Surrogate-model predictions

Pm-3m FeCo(110) on top of Pnma Sr2Sn(001) | estimated r2SCAN+rVV10 (remark: this method failed a lab check: work of separation) | work of separation W_sep: 1.9 J m-2
Sr(001) on Ni2Si(101) (Co2Si structure) | estimated r2SCAN+rVV10 (remark: this method has passed no lab check, and failed one on pairs that react) | work of separation W_sep: 2.1 J m-2
Fm-3m Rh(100) on top of Pnma PtSi(101) | estimated r2SCAN+rVV10 | work of separation W_sep: 4.1 J m-2
P6/mmm ScB2(10-11) on P21/m TaS3(10-1) | estimated r2SCAN+rVV10 | work of separation W_sep: 1.2 J m-2
R-3c Zr3O(10-11) on top of P42/mnm MoO2(001) | estimated r2SCAN+rVV10 | work of separation W_sep: 3.7 J m-2
C2/c Ta6S(100) on Pm-3n Nb3Pt(110) | estimated r2SCAN+rVV10 | work of separation W_sep: 5 J m-2
P6/mmm LaGa2(10-12) on top of Pm-3n Nb3Pt(110) | estimated r2SCAN+rVV10 | work of separation W_sep: 3.2 J m-2
P-6m2 WC(10-10) on top of Pm-3m TbMg(110) | estimated r2SCAN+rVV10 | work of separation W_sep: 3.5 J m-2
Fm-3m PtSn2(111) on top of R-3m Bi(01-12) | estimated r2SCAN+rVV10 | work of separation W_sep: 0.8 J m-2
P6222 NbGe2(0001) on top of P42/mnm TaO2(100) | estimated r2SCAN+rVV10 | work of separation W_sep: 1.5 J m-2
Fm-3m PbSe(100) on I4/mmm Sr4As2O(001) | estimated r2SCAN+rVV10 | work of separation W_sep: 0.8 J m-2
I4/mcm Mo5Si3(100) on Pm-3m FeRh(100) | estimated r2SCAN+rVV10 | work of separation W_sep: 4.8 J m-2